Surrogate-model predictions for materials that may not exist (not calculations):

ML-r2SCAN run on amorphous SiO2/HfO2 with an oxide layer of 50% In and 50% Na (remark: a learned potential made the glass; this method failed a lab check; the HfO2 is largely crystalline) finished: threshold shift = -0.98 V
ML-r2SCAN run on a-SiO2/a-HfO2 (oxide layer: 75% Dy + 25% Lu) (remark: a learned potential made the glass; this method failed a lab check; the HfO2 is largely crystalline) finished: threshold shift = -0.35 V
ML-r2SCAN run on a-SiO2/a-HfO2 (oxide layer: 75% Nd + 25% W) (remark: a learned potential made the glass; this method failed a lab check; the HfO2 is largely crystalline) finished: threshold shift = -0.43 V
ML-r2SCAN run on a-SiO2/a-HfO2 (oxide layer: 75% Dy + 25% Ta) (remark: a learned potential made the glass; this method failed a lab check; the HfO2 is largely crystalline) finished: threshold shift = -0.27 V
ML-r2SCAN run on a-SiO2/a-HfO2 (oxide layer: 75% Dy + 25% Sn) (remark: a learned potential made the glass; this method failed a lab check; the HfO2 is largely crystalline) finished: threshold shift = -0.31 V
ML-r2SCAN run on a-SiO2/a-HfO2 (oxide layer: 75% Dy + 25% Ag) (remark: a learned potential made the glass; this method failed a lab check; the HfO2 is largely crystalline) finished: threshold shift = -0.69 V
ML-r2SCAN run on amorphous SiO2/HfO2 with an oxide layer of 75% Ho and 25% Po (remark: a learned potential made the glass; this method failed a lab check; the HfO2 is largely crystalline) finished: threshold shift = -0.66 V
ML-r2SCAN run on amorphous SiO2/HfO2 with an oxide layer of 50% Ce and 50% Lu (remark: a learned potential made the glass; this method failed a lab check; the HfO2 is largely crystalline) finished: threshold shift = -0.37 V
ML-r2SCAN run on a-SiO2/a-HfO2 (oxide layer: 75% La + 25% Ca) (remark: a learned potential made the glass; this method failed a lab check; the HfO2 is largely crystalline) finished: threshold shift = -0.74 V
ML-r2SCAN run on amorphous SiO2/HfO2 with an oxide layer of B (remark: a learned potential made the glass; this method failed a lab check; the HfO2 is largely crystalline) finished: threshold shift = -0.14 V
ML-r2SCAN run on a-SiO2/a-HfO2 (oxide layer: 75% Zr + 25% Sr) (remark: a learned potential made the glass; this method failed a lab check; the HfO2 is largely crystalline) finished: threshold shift = -0.42 V
ML-r2SCAN run on a-SiO2/a-HfO2 (oxide layer: 50% Ca + 50% Yb) (remark: a learned potential made the glass; this method failed a lab check; the HfO2 is largely crystalline) finished: threshold shift = -0.60 V